Machine-learning estimates (not first-principles results):

ML-r²SCAN predicts that Nb3Ga2 in contact with GaAs (001) has an interface energy E_int of 0.91 J/m2.

ML-r²SCAN gives HfAl3 in contact with AlGaAs2 (001) an interface energy E_int of 0.93 J/m2.

ML-r²SCAN gives ScPd2Ga in contact with Ga2AsP (001) an interface energy E_int of 0.59 J/m2.

ML-r²SCAN gives Ni2Si in contact with H-terminated diamond (110) an interface energy E_int of 1.10 J/m2.